compound & space group & case & functional & remark & result \\
\hline
Pd$_{2}$Ru$_{3}$W & Cmmm & - & ML-DFT-r2SCAN & - & bulk elastic modulus 277 GPa \\
Ag$_{3}$K$_{2}$FrP$_{2}$ & R-3m & one francium and one silver atom with their lattice sites swapped, charge: 0 & ML-r2SCAN+rVV10 & - & antisite pair formation energy (nearby sites) 2.3 eV \\
Zr$_{6}$GeSb$_{2}$ & P-62m & neutral antimony vacancy (V$_{\mathrm{Sb}}$), at the Sb-rich extreme & ML-r2SCAN+rVV10 & - & defect formation enthalpy ΔH$_{f}$ 4.7 eV \\
Ca2TiZrO6 & P21/c & (211) surface & ML-RPBE & - & DFT-RPBE adsorption energy E$_{ads}$ of Cl -0.1 eV \\
Pt$_{2}$LaSr & Cmcm & - & ML-DFT-r2SCAN & - & formation enthalpy -1.1 eV/atom \\
P63/mmc C(0001) on Fm-3m SrO(100) & - & - & ML-r2SCAN+rVV10 & this method failed a lab check & work of interfacial separation 0.4 J m⁻² \\
monoclinic Bi3AlMo2O12 & C2/c & - & ML-r2SCAN+U and HSE06 & - & ε$_{s}$ 25 \\
Ge3P4 & P31c & P on Ge's site & ML-DD-RSH-CAM & further charges may be stable & (0/1−) thermodynamic transition level above the valence band edge 1.1 eV \\
β-AlGa$_{0.5}$In$_{0.5}$O$_{3}$/β-Ga$_{1.5}$Al$_{0.5}$O$_{3}$ heterojunction on a (010) β-Ga$_{2}$O$_{3}$ substrate & - & - & an ML model of a dielectric-dependent hybrid + SOC & this method failed a lab check & valence band offset of β-AlIn$_{0.5}$Ga$_{0.5}$O$_{3}$ with respect to β-Al$_{0.5}$Ga$_{1.5}$O$_{3}$ -0.1 eV \\
La$_{3}$InGe$_{10}$Pd$_{22}$ & P4/mbm & - & ML-DFT-r2SCAN & - & predicted energy gap 0.0 eV \\
Ag$_{5}$In$_{3}$TlZr$_{2}$La$_{3}$ & Cmmm & lanthanum vacancy (V$_{\mathrm{La}}$) diffusion, path: the easiest & ML-r2SCAN on a learned potential's paths & - & migration energy barrier 1.5 eV \\
Bi$_{5}$In$_{3}$AlMn & Im-3m & - & ML-r2SCAN+rVV10 & - & formation enthalpy 0.1 eV/atom \\
Fe$_{3}$GeC & Pm-3m & (100) surface & ML-DFT-r2SCAN & - & work function φ 4.5 eV \\
LiRh6In5 & P2/m & - & ML-DFT-r2SCAN & - & modulus of elasticity in shear 75 GPa \\
solid solution of calcium in ruthenium at a temperature of 800 K & - & - & ML-DFT-r2SCAN & - & grain boundary segregation free energy -1.1 eV \\
ZrTe$_{2}$–1L-ZrS$_{3}$ interface & - & - & ML-r2SCAN+rVV10 & - & unrelaxed work of separation W$_{sep}$ 0.3 J m⁻² \\
In$_{3}$Au$_{2}$Mg$_{4}$ & C2/m & - & ML-DFT-r2SCAN & - & predicted energy gap 0.0 eV \\
AlIrCa$_{4}$ & F-43m & (331) surface & ML-DFT-r2SCAN & - & γ$_{surf}$ 0.7 J m⁻² \\
Pd$_{4}$Ba$_{3}$As$_{4}$ & Immm & (017) surface & ML-DFT-r2SCAN & - & work function φ 3.3 eV \\
TcZr$_{3}$Mg$_{8}$LaBa$_{3}$ & P3m1 & - & ML-DFT-r2SCAN & - & ω$_{p}$ 2.0 eV \\
Zr$_{2}$HfK$_{2}$GeAs$_{2}$O$_{14}$ & P2 & oxygen self-interstitial (O$_{\mathrm{i}}$) & ML-r2SCAN with HSE06 band edges & further charges may be stable & (0/1−) thermodynamic transition level above the valence band edge 2.5 eV \\
monolayer WSi2N4 on In(001) & - & - & ML-r2SCAN+rVV10 with HSE06 band edges & this method failed a lab check & electron barrier height 0.9 eV \\
AlYGeTe & P-3m1 & (0001) surface & ML-r2SCAN+rVV10 & - & γ$_{surf}$ 0.1 J m⁻² \\
amorphous Si54Al28Ca18 oxynitride with 15% N & - & - & ML-r2SCAN+rVV10 & a learned potential made the glass & formation energy per atom (E$_{form}$) -2.8 eV/atom \\
Ca$_{3}$P$_{4}$ & Fdd2 & (010) surface, from the bulk band edges & ML-DFT-r2SCAN & - & E$_{vac}$ − E$_{VBM}$ 3.8 eV \\
amorphous Ge31Te10Se59 & - & - & ML-DFT-HSE06 & a learned potential made the glass & predicted band gap (tail states excluded) 2.0 eV \\
film of Ag(001) on Ti-terminated TiB$_{2}$(0001) & - & - & ML-r2SCAN+rVV10 & this method failed a lab check & work of separation (WoS) 3.3 J m⁻² \\
Ag3SbTe2S2 & C2 & - & ML-r2SCAN+rVV10 & - & formation enthalpy -0.1 eV/atom \\
NaSbO$_{3}$ (sodium metaantimonate) & R-3 & - & ML-DFT-r2SCAN & - & clamped-ion permittivity ε$_{∞}$ computed with the r2SCAN functional 3.1 \\
RhZn$_{3}$Cs$_{2}$F$_{12}$ & R-3m & - & ML-DFT-r2SCAN & - & modulus of elasticity in shear 25 GPa \\
Rh$_{3}$Ca$_{3}$S$_{8}$ & R-3m & - & ML-DFT-r2SCAN & - & bulk elastic modulus 77 GPa \\
cubic KZnF$_{3}$(100) on a kesterite Cu$_{2}$ZnSnS$_{4}$(100) substrate & - & - & ML-r2SCAN+rVV10 & this method failed a lab check & work of interfacial separation 0.4 J m⁻² \\